Surrogate-model predictions

According to ML-HSE06 hybrid DFT, Zn on the Al site complexed with Mo on the Al site in aluminum nitride (remark: shallow levels aren't counted) has a transition level above valence band (0/-1) of 3.89 eV.
According to ML-predicted HSE06 hybrid DFT, Na in an interstitial position complexed with Si on the Al site in theta-alumina (C2/m) (remark: shallow levels aren't counted) has a transition level above valence band (+2/0) of 5.27 eV.
At the estimated HSE06 hybrid DFT level, a vacancy of O next to a vacancy of O in monoclinic ZrO2 (P21/c) (remark: shallow levels aren't counted) shows a transition level above valence band (-1/-2) of 5.05 eV.
According to ML-estimated HSE06 hybrid DFT, Ge on Be's site next to W on Be's site in wurtzite BeO (P63mc) (remark: shallow levels aren't counted) has a transition level above valence band (-1/-2) of 7.91 eV.
At the ML-HSE06 hybrid DFT level, Sn on the Al site complexed with Lu on the Al site in rhombohedral lanthanum aluminate (R-3c) (remark: shallow levels aren't counted) shows a transition level above valence band (+1/0) of 4.92 eV.
At the surrogate HSE06 hybrid DFT level, a native B interstitial complexed with F on the N site in zinc-blende boron nitride (remark: shallow levels aren't counted) shows a transition level above valence band (0/-1) of 4.48 eV.
According to ML-estimated HSE06 hybrid DFT, Fe in an interstitial position complexed with Co in an interstitial position in silicon (remark: shallow levels aren't counted) has a transition level above valence band (+2/+1) of 0.27 eV.
According to ML-predicted HSE06 hybrid DFT, Pt on the Si site complexed with B on the C site in 4H-silicon carbide (P63mc) (remark: shallow levels aren't counted) has a transition level above valence band (+1/0) of 0.69 eV.
According to ML-HSE06 hybrid DFT, Mn in an interstitial position complexed with Lu on the Mo site in molybdenite (molybdenum disulfide) (P63/mmc) (remark: shallow levels aren't counted) has a transition level above valence band (+1/0) of 1.2 eV.
At the ML-predicted HSE06 hybrid DFT level, Zn on Si's site next to a vacancy of Si in β-Si3N4 (P63/m) (remark: shallow levels aren't counted) shows a transition level above valence band (-2/-3) of 2.38 eV.
At the estimated HSE06 hybrid DFT level, interstitial Cr next to interstitial Cr in zinc-blende ZnS (F-43m) (remark: shallow levels aren't counted) shows a transition level above valence band (+1/0) of 2.2 eV.
According to surrogate HSE06 hybrid DFT, Ni in an interstitial position complexed with H in an interstitial position in gallium nitride (remark: shallow levels aren't counted) has a transition level above valence band (+2/+1) of 1.01 eV.
According to estimated HSE06 hybrid DFT, Na in an interstitial position complexed with P on the Ga site in beta-gallium oxide (C2/m) (remark: shallow levels aren't counted) has a transition level above valence band (+3/+1) of 3.22 eV.
According to ML-estimated HSE06 hybrid DFT, Si on the Ti site complexed with As on the O site in anatase titanium dioxide (I41/amd) (remark: shallow levels aren't counted) has a transition level above valence band (+5/+3) of 2.35 eV.
According to estimated HSE06 hybrid DFT, Mn in an interstitial position complexed with Mg on the Ga site in gallium arsenide (remark: shallow levels aren't counted) has a transition level above valence band (0/-1) of 1.21 eV.
At the ML-predicted HSE06 hybrid DFT level, Re on Ge's site next to Sn on Ge's site in zinc-blende SiGe (F-43m) (an ordered alloy) (remark: shallow levels aren't counted) shows a transition level above valence band (+3/+2) of 0.1 eV.
According to ML-HSE06 hybrid DFT, H in an interstitial position complexed with Re on the Hf site in monoclinic hafnium oxide (remark: shallow levels aren't counted) has a transition level above valence band (+4/+3) of 1.69 eV.
According to ML-HSE06 hybrid DFT, Ca on the Cu site complexed with Be on the Cu site in cuprite cuprous oxide (remark: shallow levels aren't counted) has a transition level above valence band (+2/0) of 1.21 eV.
According to ML-predicted HSE06 hybrid DFT, Ga on Si's site next to Na on Si's site in α-quartz SiO2 (P3221) (remark: shallow levels aren't counted) has a transition level above valence band (0/-1) of 2.21 eV.
At the surrogate HSE06 hybrid DFT level, Si on the La site complexed with Ca on the La site in hexagonal lanthanum oxide (P-3m1) (remark: shallow levels aren't counted) shows a transition level above valence band (+2/+1) of 0.64 eV.
According to ML-predicted HSE06 hybrid DFT, H in an interstitial position complexed with Mo on the In site in cubic indium oxide (remark: shallow levels aren't counted) has a transition level above valence band (+3/+2) of 1.98 eV.
According to estimated HSE06 hybrid DFT, Si on the Sn site complexed with Re on the Sn site in tetragonal rutile tin dioxide (remark: shallow levels aren't counted) has a transition level above valence band (+3/+2) of 1.83 eV.
At the ML-predicted HSE06 hybrid DFT level, Y on the Ti site complexed with Al on the Ti site in tetragonal strontium titanate (I4/mcm) (remark: shallow levels aren't counted) shows a transition level above valence band (0/-2) of 0.55 eV.
At the estimated HSE06 hybrid DFT level, Mg on C's site next to interstitial N in C (Fd-3m) (remark: shallow levels aren't counted) shows a transition level above valence band (0/-1) of 2.85 eV.
According to estimated HSE06 hybrid DFT, Ge on O's site next to interstitial Cr in rutile GeO2 (P42/mnm) (remark: shallow levels aren't counted) has a transition level above valence band (+6/+4) of 0.84 eV.
At the estimated HSE06 hybrid DFT level, Re on W's site next to interstitial vanadium (V, which isn't a vacancy) in 2H-WS2 (P63/mmc) (remark: shallow levels aren't counted) shows a transition level above valence band (+1/0) of 0.94 eV.
At the ML-HSE06 hybrid DFT level, Co in an interstitial position complexed with a single vacancy in germanium (remark: shallow levels aren't counted) shows a transition level above valence band (-1/-2) of 0.44 eV.
At the ML-predicted HSE06 hybrid DFT level, Al on Mg's site next to Zr on Mg's site in MgO (Fm-3m) (remark: shallow levels aren't counted) shows a transition level above valence band (+2/+1) of 5.09 eV.
At the estimated HSE06 hybrid DFT level, Nb on the Zr site complexed with Br on the O site in zirconium silicate (I41/amd) (remark: shallow levels aren't counted) shows a transition level above valence band (+2/+1) of 3.29 eV.
According to surrogate HSE06 hybrid DFT, Co in an interstitial position complexed with an O-on-N antisite in sinoite (disilicon dinitride oxide) (remark: shallow levels aren't counted) has a transition level above valence band (-1/-2) of 5.33 eV.
At the estimated HSE06 hybrid DFT level, Ta on the Hf site complexed with B on the Hf site in zircon-type hafnium silicate (remark: shallow levels aren't counted) shows a transition level above valence band (-1/-2) of 5.86 eV.